amorphous Si46Al33Y21 oxide by an ML model of a learned potential => density 3.1 g/cm^3